Machine-learning estimates, not calculations

ML-estimated r2SCAN+rVV10 run on Pa-3 PdAs2 (110) on top of I4/mmm Pr2O2Te (103) (remark: this method failed a lab check: work of separation) finished: separation work = 0.88 J/m^2
ML-estimated r2SCAN+rVV10 run on P-3m1 Ge2Sb2Te5 (0001) on top of Fm-3m PbSe (100) finished: separation work = 0.28 J/m^2
ML-estimated r2SCAN+rVV10 run on Cc Cu2SnS3 (010) on top of Cc Cu2GeSe3 (010) finished: separation work = 1.2 J/m^2
ML-estimated r2SCAN+rVV10 run on Cmcm SrSn (001) on top of Fm-3m K2Se (111) (remark: this method failed a lab check: work of separation) finished: separation work = 0.42 J/m^2
ML-estimated r2SCAN+rVV10 run on P63/mmc Ta2AlC(0001) on Fm-3m Al(111) finished: separation work = 4.05 J/m^2
ML-estimated r2SCAN+rVV10 run on Fm-3m SnF3 (100) on top of Fm-3m K2S (111) finished: separation work = 0.45 J/m^2
ML-estimated r2SCAN+rVV10 run on Fd-3m Mg2GeO4 (110) on top of P42/mnm SnO2 (100) finished: separation work = 1.75 J/m^2
ML-estimated r2SCAN+rVV10 run on P4/mbm Hf3Si2(100) on P42/nmc Nb4O5(100) finished: separation work = 3.9 J/m^2
ML-estimated r2SCAN+rVV10 run on Fm-3m TaN(100) on P63/mmc Mg(0001) finished: separation work = 1.45 J/m^2
ML-estimated r2SCAN+rVV10 run on C2/m Pt3Si (11-1) on top of P63/mmc MoTe2 (0001) (remark: this method failed a lab check: work of separation) finished: separation work = 1.02 J/m^2
ML-estimated r2SCAN+rVV10 run on F-43m NiMnSb (111) on top of Fm-3m HoTe (100) finished: separation work = 1.65 J/m^2
ML-estimated r2SCAN+rVV10 run on Fm-3m CoSi2 (111) on top of P6222 NbGe2 (0001) finished: separation work = 2.78 J/m^2
ML-estimated r2SCAN+rVV10 run on P4/mmm FePt (101) on top of P6/mmm LaGa2 (0001) finished: separation work = 2.99 J/m^2
ML-estimated r2SCAN+rVV10 run on P4/nmm TaMoN (001) on top of P6/mmm NbAu2 (10-11) finished: separation work = 2.06 J/m^2
ML-estimated r2SCAN+rVV10 run on I41/amd Mo2N (001) on top of I4/mmm NbGa3 (001) finished: separation work = 3.16 J/m^2
ML-estimated r2SCAN+rVV10 run on P-6m2 TaN (11-20) on top of I-42d CuBSe2 (101) (remark: this method failed a lab check: work of separation) finished: separation work = 2.14 J/m^2